These calculated values have been blurred a little, so none is exact

Crystal	Space group	System	Method	Remark	Result
silicon	-	In on Si's site next to interstitial Li	approximate HSE06	-	pair binding energy for a Fermi level at the valence band's top 0.46 eV
zircon-type HfSiO4	-	first-neighbour pair formed by the Al_Si substitutional defect and Y at a site normally held by Hf	approximate HSE06	the host may rearrange around Al_Si–Y_Hf(+1)	binding energy (positive if they attract) (Al_Si(+1) + Y_Hf(0) → Al_Si–Y_Hf(+1)) 0.46 eV
hexagonal GaN	-	first-neighbour pair formed by the P_N substitutional defect and one As atom in place of a host N atom	approximate HSE06	-	pair binding energy at total charge 0 -0.15 eV
HfO2	Pca21	nearest-neighbour configuration of an extra H atom between lattice sites and Si substituting for Hf	approximate HSE06	-	binding energy (Fermi level at the conduction band's bottom) -0.64 eV